# ML estimates for real and hypothetical materials (not calculations)

At the ML-r²SCAN level, Zn$_{2}$MnBa$_{3}$C [Fd$\bar{3}$m] shows a D$_{calc}$ of 4.99 g/cm3.

At the ML-r²SCAN shifted to the HSE06 gap level, ScRbH$_{4}$ [C2/c] shows an Abbe number V$_{d}$ of 15.6.

At the ML-r²SCAN with HSE06 band edges level, GaN(000$\bar{1}$) contacted by NbB$_{2}$ (remark: this method failed a lab check) shows a p-type Schottky barrier of 2.74 eV.

According to ML-r²SCAN, AlRhZr$_{2}$ [Amm2] has a hydrostatic bulk modulus of 132 GPa.

At the ML-r²SCAN shifted to the HSE06 gap level, YNaAsH [P4/nmm] shows a limiting efficiency of a 0.5-micrometre-thick solar cell based on the direct absorption spectrum of 17.5 %.

According to ML-r²SCAN, Rh$_{6}$HfNb [P4/mmm] has an interband imaginary permittivity ε″ at 0.75 eV of 32.2.

At the ML-r²SCAN level, Ni$_{9}$Ca$_{2}$BaO$_{12}$ [R3] shows a highest magnetic moment on any atom of 1.54 Bohr magnetons.

According to ML-r²SCAN, YRuHf [Imma] has a Poisson's ratio (μ) of 0.355.

At the ML-r²SCAN level, PuRu3B2 [P6/mmm] shows a transverse speed of sound of 3.17 km s⁻¹.

According to ML-r²SCAN+rVV10, P$_{6}$H$_{4}$FClO [C2/m] has a density of states effective mass of holes of 2.55 mₑ.

At the ML-r²SCAN+rVV10 shifted to the HSE06 gap level, C$_{15}$H$_{11}$ClO [P$\bar{1}$] shows a double refraction at long wavelengths of 0.48.

At the ML-r²SCAN+rVV10 level, tetragonal InGaAs$_{2}$(112) [zincblende (110)]/rhombohedral Ba$_{3}$As$_{2}$O$_{8}$(01$\bar{1}$2) shows an interface dipole of 1.65 eV.

According to ML-DD-r²SCANH with spin-orbit coupling, MgCaSe$_{2}$ [R$\bar{3}$m] has a difference between the lowest direct and fundamental band gaps (E$_{dir}$ − E$_{g}$) in DD-r2SCANH of 0.665 eV.

At the ML-HSE level, ScNaK$_{2}$As$_{2}$ [Ibam] shows a n of 2.31.

At the ML-r²SCAN + spin-orbit coupling level, AgAlO$_{5}$S [C2/c] shows a VB spin-splitting coefficient α of 0.0000 eV Å.

At the ML-r²SCAN shifted to the HSE06 gap level, K2PaUO6 [R-3] shows a refractive index for 589 nm light polarised parallel to the c-axis of 1.97.

According to ML-r²SCAN, SrMg$_{9}$Si$_{9}$Ru$_{3}$Au$_{3}$ [C2/m] has a D$_{calc}$ of 5.56 g/cm3.

According to ML-r²SCAN, strontium orthosilicate [I4/mmm] has a combined IR intensity of all vibrational modes of 5931 km/mol.

According to ML-r²SCAN, Al5O6(CO3) [P63/mmc] has a maximum longitudinal phonon frequency at the Gamma point of 1574 cm^-1.

At the ML-r²SCAN level, Ga$_{2}$CuRe$_{4}$Ba [R$\bar{3}$m] shows a R at λ = 450 nm of 51.0 %.

According to ML-r²SCAN + spin-orbit coupling, K2HfI2Cl4 [P2/c] has a r2SCAN band gap with spin-orbit coupling of 3.19 eV.

According to ML-r²SCAN, Nb$_{4}$Ta$_{3}$Ti [P4/mmm] has a luminous transmittance T$_{lum}$ for a 10 nm thin film of 33.4 %.

According to ML-r²SCAN, CeK$_{2}$Cs$_{3}$F$_{9}$ [P$\bar{3}$m1] has an electron DOS effective mass of 45 mₑ.

At the ML-r²SCAN+rVV10 level, PtAg$_{2}$AlLa$_{3}$Sr [Cmcm] shows a volume per atom of 28.1 Å³ per atom.

According to ML-r²SCAN, Cu$_{8}$ScZr$_{3}$Sb$_{8}$ [P4/mmm] has a R at λ = 650 nm of 54.7 %.

At the ML-r²SCAN level, Al$_{2}$InCa$_{2}$ [C2/m] shows an ε″(633 nm) of 24.5.

At the ML-r²SCAN+rVV10 level, KCeCsS$_{3}$ [P$\bar{1}$] (at 300 K) shows a coherence contribution to lattice thermal conductivity in percent of 14.3.

According to ML-r²SCAN+rVV10, Eu2La [P63/mmc] has a magnetic moment per atom of 0.001 μB per atom.

According to ML-r²SCAN+U, rhodium oxyhydroxide [Pmn2$_{1}$] (at 300 K) has a lattice thermal conductivity of 109 W/(m K).

According to ML-r²SCAN, Ca2V2Cu6AuO [Pm-3m] has a transverse speed of sound of 2.45 km s⁻¹.

According to ML-r²SCAN, AlY$_{3}$Ba [Im$\bar{3}$] (remark: probably metallic, and in good metals electrons carry most of the heat) has a minimum phonon thermal conductivity of 0.429 W/(m K).

According to ML-r²SCAN+rVV10 with HSE06 band edges, As on Se's site in Ca2Ge2Se5 [P21/c] (in the growth that favours it most) (remark: further charges may be stable) has a defect formation energy of the 0 charge state for E$_{F}$ at the valence band edge of 1.21 eV.